Machine-learning estimates, not calculations

Q: What does surrogate r2SCAN+rVV10 give for KInTe₂ (100) with a Sr (101̄0) overlayer (remark: this method failed a lab check: work of separation)?
A: The W_sep is 1.47 J m-2.

Task: estimate the surrogate r2SCAN+rVV10 result for FePd (001) with a Cu (110) overlayer.
Answer: W_sep 3.54 J m-2

Q: What does surrogate r2SCAN+rVV10 give for tetragonal BaTiO₃ (110) with a Ta₂Se (001) overlayer (remark: this method failed a lab check: work of separation)?
A: The W_sep is 0.43 J m-2.

Q: What does surrogate r2SCAN+rVV10 give for SrMg₂N₂ (0001) with a CaTi₂O₄ (010) overlayer (remark: this method failed a lab check: work of separation)?
A: The W_sep is 1.65 J m-2.